| compound | symmetry | system | method | result |
|---|---|---|---|---|
| C10H9TiO3S | P-1 | - | ML-r²SCAN+rVV10 | effective hole mass 11 mₑ |
| triclinic ordered AgCd0.5Mg1.5InS4 | P1 | - | ML-r2SCAN | effective hole mass 1.9 mₑ |
| trigonal BaCu2SiTe2Se2 | P3_121 | - | ML-r²SCAN+rVV10 | effective hole mass 0.7 mₑ |
| orthorhombic AgPdBO4 | Pbcn | - | ML-r2SCAN | effective hole mass 2.6 mₑ |
| CsInThCl6 | P-31c | - | ML-r²SCAN+rVV10 | effective hole mass 11 mₑ |
| monoclinic Cr2WO5 (chromium tungsten oxide) | C2/c | - | ML-r²SCAN+U | effective hole mass 3.2 mₑ |
| cubic ordered In2.5Al0.5Cl4 | F-43m | - | ML-r²SCAN+rVV10 | effective hole mass 4 mₑ |
| rhombohedral Ba2AgO2Cl | R-3m | - | ML-r²SCAN+rVV10 | effective hole mass 10 mₑ |
| Al2InBiTe6 | R-3 | carriers: holes | ML-HSE06 with spin-orbit coupling where it matters, averaged at 300 K, over all directions | average effective mass of holes with the HSE06 hybrid functional 0.6 mₑ |
| monoclinic C6H6ClN3 | P2_1/c | - | ML-r²SCAN+rVV10 | effective hole mass 6 mₑ |
| triclinic RbAs15 (rubidium arsenide) | P-1 | - | ML-r²SCAN+rVV10 | effective hole mass 1.0 mₑ |
| monoclinic Al3Fe3Co2O12 (aluminum iron cobalt oxide) | C2/c | - | ML-r2SCAN | effective hole mass 6 mₑ |